Rough figures, taken from calculations and perturbed at random.

What does approximate DFT-r2SCAN give for the work of adhesion Wad for rigid separation of amorphous Al₂O₃ covered by crystalline WZrC₂, with 7 O/nm² at the interface (remark: a learned potential made the glass)? about 1.77 J/m2.
With exchange and correlation described by approximate DFT-r2SCAN, the ΔE_seg (deepest site) for Zn dissolved in Rh at 450 K is -0.54 eV.
Evaluating the energy of the highest-lying transition state in which the impurity atom moves for vacancy-assisted diffusion of substitutional Al on Ga sites in gallium(III) antimonide (F4̄3m, zinc-blende, 3- charge state) with approximate DFT-r2SCAN gives 1.62 eV.
Approximate r²SCAN+rVV10 with HSE06 band edges predicts the valence band offset ΔEv (positive if lower in CaCrO₄) for Fddd RuGa2(111) on I41/amd CaCrO4(101) to be about 3.63 eV.
We report the approximate DFT-r2SCAN energy of segregation from the germanium interior to the interface for the Ge/Si(110) heterostructure with an interfacial Ge or Si atom replaced by Be (incorporated dose: 1.59x10^14 at/cm2) as 0.14 eV.
For Al on La's site next to N on O's site in hexagonal La2O3 (P-3m1) (remark: the host may rearrange around N_O(+2)), approximate DFT-HSE06 gives the binding energy Eb (energy cost of separating the pair) for Al_La[0] + N_O[2+] → (Al_La–N_O)[2+] as 1.22 eV.
For the metastable charge-state transition level (2-/-) referenced to the VBM of Sc on Hf's site next to Ta on Hf's site in HfZrO4 (Pc, an ordered alloy), approximate DFT-HSE06 yields 4.93 eV.
Going by approximate LDA (VASP, on a learned potential's structure, mesh ang: 32), the per-defect segregation energy for a Σ11(113) grain boundary in Cu with S for its roomy atom, in a 2-fold cell should be -0.47 eV.
The short answer is that the approximate HSE06 with spin–orbit coupling electron Schottky barrier shift ΔφBn for tin replacing silicon at site 3 (surrounded by 4 Ti and 2 Si) in atomic plane 1 of sample 7 of an amorphous Ti₀.₅₀Si₀.₅₀ contact on silicon is about 0.1 eV.
Note that the approximate DFT-r2SCAN work of adhesion Wad for rigid separation for amorphous HfO₂ covered by crystalline Au, with 7 O/nm² at the interface (remark: a learned potential made the glass) is about 2.43 J/m2.
Evaluating the work of adhesion Wad for rigid separation for FeRu on amorphous SiO2 (remark: a learned potential made the glass) with approximate DFT-r2SCAN gives about 0.88 J/m2.
Note on ScSi on ZnO (0001̄) (remark: this method failed its lab check): electron injection barrier with approximate r²SCAN with HSE06 band edges is about 0.1 eV.
We report the approximate DFT-HSE06 binding energy Eb (energy cost of separating the pair) for Se_Si[+] + Nᵢ[0] → (Se_Si–Nᵢ)[+] for a Se substitutional paired with N in an interstitial position in diamond cubic elemental silicon as 1.56 eV.
The value we adopt for the approximate DFT-HSE06 energy of segregation from the silicon interior to the interface of thallium substituted for germanium or silicon at the interface of Si₀.₅Ge₀.₅ grown on Si(111) (incorporated dose: 1.95x10^14 at/cm2) (remark: the alloy is an ordered stand-in) is -0.29 eV.
The predicted binding energy Eb (energy cost of separating the pair) for Al_Hf[0] + La_Hf[0] → (Al_Hf–La_Hf)[0] for an Al substitutional on Hf paired with a La substitutional on Hf in baddeleyite-type hafnium(IV) oxide (remark: the host may rearrange around Al_Hf–La_Hf(0)), using approximate PBE0, is about 2.45 eV.
Approximate DFT-HSE06 predicts the metastable charge-state transition level (-/0) under the CBM for a F substitutional on N paired with a Zn substitutional on Ga in hexagonal gallium mononitride to be about 0.3 eV.
